At the ML-r2SCAN with hybrid band edges level, an amorphous La0.6Ta0.4O1.9/3C-SiC stack (remark: a learned potential made the glass; this method failed a lab check) shows an electron barrier height of 2.6 eV.
According to ML-r2SCAN+rVV10, Zn2BiTe (Imm2) has a B_0 of 47 GPa.
At the ML-HSE06 + SOC level, the junction between In0.4375Al0.0625Ga0.5P and InAsP (P content 87.5%), coherently strained to (110)-oriented InP (remark: this method failed a lab check) shows a VBO (In0.4375Al0.0625Ga0.5P relative to InAs0.125P0.875) of 0.1 eV.
According to ML-r2SCAN meta-GGA, amorphous Ge34Se44Te22 (remark: a learned potential made the glass) has a static relative permittivity of 13.
At the ML-HSE06 hybrid DFT level, Ti3CoCuBi6O18 (P-1) shows an optical permittivity ε_opt of 7.0.
According to ML-r2SCAN+rVV10, TaIn2Sb7O16 (I41/a) has a predicted bandgap of 2.5 eV.
According to ML-r2SCAN+rVV10, SnONH (P2_1/m) (temperature: 300) has an isotopically pure average lattice thermal conductivity at 300 K (r2SCAN, BTE) of 38 W/m-K.
At the ML-r2SCAN meta-GGA level, PbAlUO6 (P-31c) shows an effective mass of electrons of 6 m0.
According to ML-r2SCAN+rVV10 with HSE06 band edges, cubic YPd3 (100) on an orthorhombic Ta3N5 (001) substrate (remark: this method failed a lab check) has a Schottky barrier to the conduction band of 0.3 eV.
At the ML-r2SCAN meta-GGA level, a (110)-oriented surface of LaPdSi3 (I4mm) shows an electron work function of 3.9 eV.
At the ML-r2SCAN meta-GGA level, CaYCuZn (P4mm) shows a predicted bandgap of 0.0 eV.
According to ML-r2SCAN meta-GGA, KCePdS3 (Cmcm) has an E_f of -1.5 eV atom⁻¹.
According to ML-r2SCAN with hybrid band edges, an amorphous Lu2Zr2O7/InGaAs2 stack (remark: a learned potential made the glass; this method failed a lab check) has an electron barrier height of 2.7 eV.
At the ML-r2SCAN+rVV10 with HSE06 band edges level, a selenium-on-mercury antisite defect in HgMg3Se4 (Pmn2_1) (remark: further charges may be stable) shows a (+/0) defect level above the top of the valence band of 0.7 eV.
At the ML-HSE06 + SOC level, the junction between In0.75Al0.25As0.1875P0.8125 and GaAsP (P content 6.25%), coherently strained to (001)-oriented GaAs (remark: this method failed a lab check) shows a VBO (In0.75Al0.25As0.1875P0.8125 relative to GaAs0.9375P0.0625) of -0.3 eV.
According to ML-r2SCAN meta-GGA, amorphous Ge46S25Te26Se3 (remark: a learned potential made the glass) has a static relative permittivity of 22.